{"formula": "In0.5625Ga0.4375P–gallium arsenide heterointerface (substrate: GaAs0.5P0.5(001))", "xc": "ML-HSE06 + SOC", "remark": "this method failed a lab check", "valence band offset Ev(In0.5625Ga0.4375P) − Ev(GaAs) [eV]": -0.46}
{"formula": "CaAg2SiSe2S2", "sg": "C2", "xc": "ML-r²SCAN", "bulk modulus [GPa]": 44.4}
{"formula": "NiAgSn", "sg": "Pnma", "case": "pair of Ag_Sn and Sn_Ag antisite defects, charge: 0", "xc": "ML-r²SCAN", "site-exchange energy for two neighboring atoms [eV]": 0.75}
{"formula": "Cs6Zn3P8Pt6Rh", "sg": "R32", "xc": "ML-r²SCAN+rVV10", "formation energy [eV per atom]": -0.63}